Calculated results with some random noise added

According to approximate HSE06, a W_In substitution in bixbyite In2O3 (remark: at or just beyond a band edge in HSE06) has a transition level above valence band (+3/+2) of 2.59 eV.
According to approximate HSE06, Mg replacing an In atom beside Be substituting for In in zinc-blende InP (F-43m) has an energy of the 0/-2 transition above the valence band top of 0.16 eV.
At the approximate HSE06 level, a complex of Mg replacing a Ti atom and a Mg atom occupying a Ti site in anatase (TiO2) (remark: the host may rearrange around Mg_Ti–Mg_Ti(0); the host may rearrange around Mg_Ti–Mg_Ti(-1)) shows a transition level above valence band (0/-1) of 0.87 eV.
According to approximate HSE06, the 1NN complex of the N interstitial with Ti occupying one Si site in 4H-SiC (P63mc) (remark: Ti_Si–N_i can rearrange into a lower defect) has a transition level for +1/0 relative to the VBM of 0.53 eV.
According to approximate HSE06, the O_i-O_i complex in α-quartz SiO2 (remark: O_i–O_i(-3) is lower with its parts further apart; O_i–O_i(-3) may not be converged) has a transition level above valence band (-2/-3) of 7.05 eV.
At the approximate HSE06 level, a complex of chlorine in place of one oxygen atom and silicon replacing a gallium atom in β-Ga2O3 (C2/m) (remark: at or just beyond a band edge in HSE06) shows an energy of the +2/0 transition above the valence band top of 4.95 eV.
According to approximate HSE06, the Si_Al substitutional defect adjacent to one Si atom in place of a host Al atom in θ-Al2O3 has a transition level above valence band (0/-2) of 5.96 eV.
At the approximate HSE06 level, the C_O-Sc_Zr pair in baddeleyite (ZrO2) shows a transition level above valence band (+1/-3) of 2.85 eV.
According to approximate HSE06, Si on the Ga sublattice directly beside interstitial H in 3C-GaP has a +2/0 level, VBM-referenced of 0 eV.
According to approximate HSE06, Bi on Si's site next to Te on Si's site in silicon has a ε(+3/+1) referenced to the valence band edge of -0.01 eV.
According to approximate HSE06, N substituting for O immediately neighbouring the Ga_Ge substitutional defect in rutile GeO2 (P42/mnm) (remark: Ga_Ge–N_O(+4) may not be converged; Ga_Ge–N_O(+3) has rearranged away from the named sites) has a ε(+4/+3) above the valence band maximum of 0.94 eV.
According to approximate HSE06, a nearest-neighbor pair of interstitial N and substitutional Sc on the Ga sublattice in wurtzite GaN has a transition level above valence band (0/-1) of 2.37 eV.
According to approximate HSE06, the Zn-on-Al substitution paired with the Y_Al substitutional defect at nearest-neighbour distance in wurtzite AlN has a thermodynamic +1/0 level above the valence band of 0.08 eV.
At the approximate HSE06 level, the nearest-neighbour configuration of the N-on-O substitution and one Sr atom in place of a host Hf atom in monoclinic HfO2 (remark: N_O–Sr_Hf(0) has rearranged away from the named sites; the host may rearrange around N_O–Sr_Hf(0)) shows a thermodynamic charge transition level (+2/0) from the valence band of 2.05 eV.
According to approximate HSE06, a complex of Li on the Mg site and substitutional Na on the Mg sublattice in MgO (Fm-3m) has a 0/-1 ionization level above the VBM of 0.9 eV.
According to approximate HSE06, a nearest-neighbor pair of a N_O substitution and substitutional hafnium on the lanthanum sublattice in hexagonal La2O3 has a location of ε(+3/0) above the valence band edge of 2.17 eV.
At the approximate HSE06 level, a complex of La occupying one Ca site and a single O atom replacing F at nearest-neighbour separation in fluorite CaF2 (remark: the host may rearrange around La_Ca–O_F(+2)) shows a location of ε(+2/+1) above the valence band edge of 1.61 eV.
At the approximate HSE06 level, the P_Si substitutional defect with Ge occupying one Si site as its nearest neighbour in β-Si3N4 (remark: Ge_Si–P_Si(-3) has rearranged away from the named sites; some electrons of Ge_Si–P_Si(-3) may be the host's own; Ge_Si–P_Si(-5) has rearranged away from the named sites; some electrons of Ge_Si–P_Si(-5) may be the host's own; Ge_Si–P_Si(-5) may not be converged) shows an energy of the -3/-5 transition above the valence band top of 5.55 eV.
At the approximate HSE06 level, an indium atom occupying a zinc site paired with a hydrogen interstitial in B4 ZnO shows a position of the +2/0 level above the VBM of 2.28 eV.
According to approximate HSE06, a calcium atom occupying a lanthanum site in rhombohedral LaAlO3 has a location of ε(+1/0) above the valence band edge of -0.37 eV.
According to approximate HSE06, the O vacancy next to the Li_Be substitutional defect in bromellite (BeO) has a ε(0/-1) above the valence band maximum of 4.94 eV.
According to approximate HSE06, a nearest-neighbor pair of interstitial H and F replacing an O atom in zircon, ZrSiO4 has a ε(+2/0) − E_V of 3.71 eV.
At the approximate HSE06 level, Si on Hf's site next to W on Hf's site in HfZrO4 (Pc) (an ordered alloy) shows a transition level above valence band (+3/+2) of 0.46 eV.
According to approximate HSE06, the Zn_Ga substitutional defect immediately neighbouring an empty In lattice site in crystalline InGaZnO4, with Ga and Zn ordered in rows (remark: the host may rearrange around Zn_Ga–v_In(-1); Zn_Ga–v_In can rearrange into a lower defect) has a location of ε(-1/-3) above the valence band edge of 1.82 eV.
At the approximate HSE06 level, Si on Y's site next to Zr on Y's site in cubic Y2O3 (Ia-3) shows a 0/-1 thermodynamic level (from VBM) of 5.14 eV.
According to approximate HSE06, Be in place of one Ga atom paired with a vacancy on the In site in CuAu-I ordered InGaAs2 (P-4m2) (an ordered alloy) (remark: Be_Ga–v_In(0) can rearrange into a lower defect; the host may rearrange around Be_Ga–v_In(0); Be_Ga–v_In can rearrange into a lower defect) has a transition level above valence band (0/-2) of 0.22 eV.
According to approximate HSE06, B on C's site next to B on C's site in diamond has a transition level above valence band (0/-1) of 0.92 eV.